# Neural-network predictions for materials that may not exist (not calculations)

Within ML-r²SCAN, the (010) surface of ZnAl2O4 in Cmc21 is found to have an E_vac − E_VBM of 6.97 eV. The (151) surface of AlVO4 in Cmmm was studied in ML-r²SCAN, where its E_vac − E_VBM equals 7.50 eV. an AgHgVS4(201) slab in Pnma was studied in ML-r²SCAN, where its E_vac − E_VBM equals 5.99 eV. Within ML-r2SCAN+U, a MgMnVHg2O6(001) slab in Cm is found to have an E_vac − E_VBM of 5.84 eV. Within ML-r²SCAN, a K2Pb3O4(-311) slab in P1 is found to have an E_vac − E_VBM of 3.94 eV. an Ag4CdP12(110) slab in P2_1/c was studied in ML-r²SCAN, where its E_vac − E_VBM equals 4.87 eV. Within ML-r2SCAN+rVV10, a Na3USe4(010) slab in Cmmm is found to have an E_vac − E_VBM of 4.88 eV. Within ML-r²SCAN, the (101) surface of Fe2VO5 in Pnnm is found to have an E_vac − E_VBM of 5.19 eV. an ordered CdTe0.5S0.5(21-34) slab in R3m was studied in ML-r²SCAN, where its E_vac − E_VBM equals 5.57 eV. a silver dicyanamide(10-1) slab in P2_1/m was studied in ML-r2SCAN+rVV10, where its E_vac − E_VBM equals 6.23 eV. Within ML-r²SCAN, an ordered Ba1.5Ca0.5ZnMoO6(11-20) slab in R3m is found to have an E_vac − E_VBM of 5.90 eV. a SrBe(LaF4)F3(001) slab in P2_1 was studied in ML-r²SCAN, where its E_vac − E_VBM equals 8.82 eV. Within ML-r2SCAN+rVV10, a LiAgI2(102) slab in I-42d is found to have an E_vac − E_VBM of 6.24 eV. The (111) surface of Y2BiGaS6 in Ibca was studied in ML-r²SCAN, where its E_vac − E_VBM equals 5.92 eV. Within ML-r2SCAN+U+rVV10, the (001) surface of Sr2VO4 in P21/c is found to have an E_vac − E_VBM of 1.96 eV. Within ML-r²SCAN, a Cd26InAsSe26(110) slab in F-43m is found to have an E_vac − E_VBM of 5.77 eV.